Surrogate-model predictions

Crystal & Functional & Remark & Work of separation [J/m²] \\
\hline
L21 Co2FeAl(110) on top of rutile ruthenium dioxide (100) & estimated r2SCAN+rVV10 & - & 3.03 \\
fcc lead(111) on top of orthorhombic ZrPtGe(001) & estimated r2SCAN+rVV10 & - & 1.89 \\
Fm-3m Ba2MgWO6(111) on Fd-3m Ge(110) & estimated r2SCAN+rVV10 & - & 0.92 \\
tetragonal pentamolybdenum trisilicide (100) on top of cubic beryllium sulfide (100) & estimated r2SCAN+rVV10 & this method failed a lab check: work of separation & 2.09 \\